Machine-learning estimates, not calculations

- 4H-SiC (space group P63mc, No. 186), defect pair of silicon-site bromine and carbon-site oxygen: ML-predicted HSE06 (remark: shallow levels aren't counted) ε(+3/+2) − Ev 0.63 eV
- monoclinic ZrO2 (space group P21/c), Ga on Zr's site next to Li on Zr's site: ML-predicted HSE06 (remark: shallow levels aren't counted) ε(−1/−2) − Ev 1.33 eV
- wurtzite GaN (space group P63mc), Cd on Ga's site next to Mo on Ga's site: estimated HSE06 (remark: shallow levels aren't counted) ε(+1/0) − Ev 2.01 eV
- monoclinic HfO2 (space group P21/c), interstitial Cu next to interstitial Cu: surrogate HSE06 (remark: shallow levels aren't counted) ε(0/−2) − Ev 5.13 eV
- alpha-Al2O3, defect pair of aluminum-site germanium and beryllium in an interstitial position: ML-predicted HSE06 (remark: shallow levels aren't counted) ε(+3/+1) − Ev 4.03 eV
- HfZrO4 (space group Pc), Fe on Zr's site next to N on O's site, an ordered alloy: ML-HSE06 (remark: shallow levels aren't counted) ε(−3/−4) − Ev 5.42 eV